These calculated values have been blurred a little, so none is exact.

If approximate HSE06 hybrid DFT is used for Hf migration by the interstitial mechanism in ZnS (F-43m, zinc-blende, charge +2), the resulting migration barrier (in all three dimensions) is about 0.53 eV.
In the case of the MgPdF6(01-12) (R-3)/SiS2(100) (Ibam) interface, the valence offset (film less substrate) from approximate r²SCAN+rVV10 with HSE06 band edges is about -3.43 eV.
The approximate HSE06 with spin–orbit coupling data give the electron barrier from the first layer into the second for Al0.0625Ga0.9375As/AlAs0.9375Sb0.0625 on GaAs(001) as about 0.11 eV.
Entry for Pt migration by the vacancy mechanism in Ni (Fm-3m, fcc, on Ni's site, paired with a vacancy of Ni): approximate r2SCAN meta-GGA top of the highest hop in which the guest moves = 1.3 eV.
Question: For Ge incorporated on the Al sublattice neighboring B incorporated on the Al sublattice in AlN, what is the lowest energy found relative to the nearest pair (charge +1, 4.37 Å apart) in approximate r2SCAN meta-GGA? Answer: about -0.05 eV.
